These calculated values have been blurred a little, so none is exact

## polar orthorhombic HfO2, La-on-Hf substitution paired with Y on the Hf sublattice at nearest-neighbour distance
approximate HSE06 results
pair binding energy for a Fermi level at mid-gap: 0.11 eV

## Hf0.5Zr0.5O2 in hafnia's polar orthorhombic form, with Hf and Zr in alternate (001) planes, Sr on Hf's site next to interstitial H
approximate HSE06 results
binding energy, neutral complex from neutral partners: 4.68 eV

## β-Ga2O3, Fe substituting for Ga next to Mg on the Ga site
approximate HSE06 results
binding energy (positive if they attract) (between neutral defects): 0.87 eV

## theta-Al2O3, substitutional Ga on the Al sublattice next to Mg substituting for Al
approximate HSE06 results
energy released by the reaction Ga_Al(0) + Mg_Al(-1) → Ga_Al–Mg_Al(-1): 0.38 eV

## InGaZnO4 in P2/m, Zn-on-Ga substitution with Zn on the Ga sublattice as its nearest neighbour, an ordered alloy
approximate HSE06 results
charge-neutral pair binding energy: 0.23 eV

## wurtzite GaN in P63mc, complex of one Li atom in place of a host Ga atom and a single Be interstitial at nearest-neighbour separation
approximate HSE06 results
remark: Li_Ga–Be_i can rearrange into a lower defect
binding energy (positive if they attract) (Li_Ga(-1) + Be_i(+2) → Li_Ga–Be_i(+1)): 3.11 eV

## zinc-blende InP, V_In vacancy paired with the P vacancy
approximate HSE06 results
remark: v_In(0) can rearrange into a lower defect; the host may rearrange around v_In(0); v_In can rearrange into a lower defect
binding energy (positive if they attract) (between neutral defects): 2.91 eV

## wurtzite AlN in P63mc, Zr on Al's site next to Zr on Al's site
approximate HSE06 results
complex binding energy for total charge +1: 0.73 eV

## monoclinic ZrO2 in P21/c, La atom occupying a Zr site next to Si in place of one Zr atom
approximate HSE06 results
remark: the host may rearrange around La_Zr–Si_Zr(+2); the host may rearrange around La_Zr(+1)
binding energy (attraction positive) for La_Zr(+1) + Si_Zr(+1) → La_Zr–Si_Zr(+2): 0.73 eV

## B4 ZnO, complex of Al on the Zn site and a vacant Zn site
approximate HSE06 results
binding energy of the pair in charge state +1: 0.1 eV

## silicon, one Sb atom in place of a host Si atom immediately neighbouring an interstitial O atom
approximate HSE06 results
binding energy with pair and constituents neutral: -0.22 eV

## 4H-SiC, single F atom replacing C and Si substituting for C side by side
approximate HSE06 results
neutral binding energy: 1.32 eV